| compound | space group | case | method | remark | result |
|---|---|---|---|---|---|
| FeNb3O9 | No. 10 | - | ML-r2SCAN | - | predicted bandgap 1.75 eV |
| Y2Pd2O5 | No. 84 | N replacing O (N_O), growth conditions most conducive to defect formation | ML-r2SCAN with HSE06 band edges | further charges may be stable | formation energy (EF = Eg/2) 3.25 eV |